Estimates, from a fitted model

Table. ML-estimated band gap [eV].
Na3Cr2Co3S12: 0.8
SiO0.1S1.9: 3.9
Cs3ZnH5 [I4/mcm, No. 140]: 4.2
RbAsP2S6 [P21, No. 4]: 2.8
Sr8Fe2Sb2P2O19: 2.5
GaTa3.2Nb0.8Se8: 0.04
HgSbO2I: 2.6
Sc2SnBr2 [R-3m]: 0.67
TlSbP2Se6: 1.7
Rb3GaS3 [P21/c]: 3.5
NiSb0.02P1.98: 0.62
VBi(SO4)2: 2.3
Cd0.8Zn0.2SiP2 [I-42d]: 2.2
In4AlSb5 [R3m]: 0.54
Lu0.75Tb0.25VO4: 3.6
BeSb2: 0.66